TiAl/GaAs (110) stack by ML-DFT (r2SCAN) => interfacial energy γ 0.41 J m⁻²
triclinic C₁₁H₁₂O₂ in P1̄, No. 2 by ML-r2SCAN+rVV10 => conduction-band effective mass 6.1 m₀
orthorhombic Ca₂ZnP₂ in Cmc2₁, No. 36, substitutional Se on the P site (Se_P) by ML-r2SCAN+rVV10 with HSE06 band edges (remark: further charges may be stable) => acceptor ionization energy (0/-) 1.57 eV
monoclinic KNbO₂(SeO₄)·H₂O in P2₁/c, No. 14 by ML-DFT (r2SCAN) => isotropic average of the lattice thermal conductivity tensor at 300 K without isotopic disorder (phonon Boltzmann equation, r2SCAN meta-GGA) 1.14 W/m·K
orthorhombic CsIBr₂ in Pnma, No. 62 by ML-r2SCAN+rVV10 => hole mass 2.97 m₀
Ru3Ti on amorphous SiO2 by ML-DFT (r2SCAN) (remark: a learned potential made the glass; this method failed a lab check) => eWF 4.22 eV
NbH2 on ZnSe(110) by ML-r2SCAN with HSE06 band edges (remark: this method failed a lab check) => n-type Schottky barrier height 0.86 eV
CuZn/GaAs (110) stack by ML-DFT (r2SCAN) => interfacial energy γ 1.04 J m⁻²
SrGeO₃/BaSnₓGe₁₋ₓO₃ (x = 0.75) heterojunction, strained to LaGaO₃ (001) by an ML model of a dielectric-dependent hybrid + spin-orbit coupling (remark: this method failed a lab check) => valence-band offset (first layer minus the second layer) 0.47 eV
PtSi (011)/FeP₂ (101) junction by ML-r2SCAN+rVV10 (remark: this method failed a lab check) => ideal work of separation (W_sep) 2.44 J m⁻²
tetragonal Nd₂SiS(105) surface in I4₁/amd, No. 141 by ML-DFT (r2SCAN) => vacuum work function 3.31 eV
tetragonal Zn₆CdGeTe₃Se₅ in I4̄2m, No. 121, substitutional Sr on the Cd site (Sr_Cd), in the growth that favours it most by ML-r2SCAN with HSE06 band edges (remark: further charges may be stable) => formation energy (EF = Eg/2) 1.32 eV
Ag (001)/orthorhombic perovskite-structured NaTaO₃ (010) interface by ML-r2SCAN+rVV10 with HSE06 band edges => n-type Schottky barrier height 0.59 eV
In0.5Al0.5As0.0625P0.9375/Al0.875Ga0.125As0.75Sb0.25 on In0.625Al0.375As(001) by ML-HSE06 + spin-orbit coupling (remark: this method failed a lab check) => conduction-band offset (second layer minus the first layer) 0.14 eV
LiCoO₂ (0001)/CdF₂ (110) junction by ML-r2SCAN+rVV10 (remark: this method failed a lab check) => ideal work of separation (W_sep) 1.50 J m⁻²
orthorhombic ZnAl₃ in Cmmm, No. 65 by ML-DFT (r2SCAN) => K0 89 GPa
W₅Si₃ (110)/Ta₂C (011̄1) junction by ML-r2SCAN+rVV10 (remark: this method failed a lab check) => ideal work of separation (W_sep) 4.37 J m⁻²
rhombohedral BaCo₃(CO₃)₄ in R3, No. 146 by ML-r2SCAN+U => shear elastic modulus 33.3 GPa
tetragonal MgNiGeO₄(110) surface in P4₁22, No. 91 by ML-r2SCAN+U => ionisation energy 5.73 eV
monoclinic Be₂Si₂As₃P in C2, No. 5, vacancy on the As sublattice (V_As) by ML-r2SCAN with HSE06 band edges (remark: further charges may be stable) => charge-state transition level (+/0) referenced to the VBM 0.81 eV
triclinic AgLi₂Ti₃H₃F₁₈ in P1, No. 1 by ML-DFT (r2SCAN) => ΔHf -2.96 eV atom⁻¹
tetragonal Ca₂Mn₅Zn₃Te₅O₃₀ in P4̄2₁m, No. 113 by ML-r2SCAN+U => estimated Eg 1.24 eV
orthorhombic ZrPaO₃N(100) surface in Pnma, No. 62 by ML-r2SCAN+rVV10 => ionisation energy 6.02 eV
cubic In₃PC in Pm3̄m, No. 221, paired In-on-P and P-on-In antisites, charge: 0 by ML-DFT (r2SCAN) => formation energy of a close antisite pair 1.25 eV
monoclinic Zn₂Ge₂SbAs₃ in C2, No. 5, substitutional Al on the Ge site (Al_Ge) by ML-r2SCAN with HSE06 band edges (remark: further charges may be stable) => acceptor ionization energy (0/-) 0.02 eV
Ta₀.₆₂Ba₀.₂₂Si₀.₀₉La₀.₀₇Ox glass by ML-r2SCAN+rVV10 (remark: a learned potential made the glass) => modulus of elasticity in tension 70 GPa
hexagonal CF in P6₃mc, No. 186 by ML-r2SCAN+rVV10 => conduction-band effective mass 0.92 m₀
Ca2GeN in Cmcm, (113) surface by ML-DFT (r2SCAN) => vacuum work function 2.94 eV
tetragonal GaSb₂Te in P4/mmm, No. 123 by ML-r2SCAN+rVV10 => Drude plasma energy ħΩ_p 7.99 eV
Ta2TeMo2O14 in I-4, (100) surface by ML-r2SCAN+rVV10 => ionisation energy 8.23 eV
monoclinic LaYO₂(O₂) in C2/m, No. 12, vacancy on the Y sublattice (V_Y), in the growth that favours it most by ML-r2SCAN with HSE06 band edges (remark: further charges may be stable) => formation energy (EF = Eg/2) 0.75 eV
MgₓZn₁₋ₓO (x = 0.1875)/Mg₀.₀₆₂₅Cd₀.₁₂₅Zn₀.₈₁₂₅O heterojunction, strained to ZnO (0001) by ML-HSE06 + spin-orbit coupling (remark: this method failed a lab check) => valence-band offset (first layer minus the second layer) -0.15 eV